Learned estimates of DFT results for real and hypothetical materials (not simulated directly).

Task: estimate the ML-r2SCAN result for monoclinic Au3MoSb7 (C2).
Answer: speed of sound (longitudinal) 3.61 km s⁻¹

Q: What does ML-r2SCAN+rVV10 give for triclinic O4H14Br4N2Pb (P-1)?
A: The speed of sound (longitudinal) is 2.96 km s⁻¹.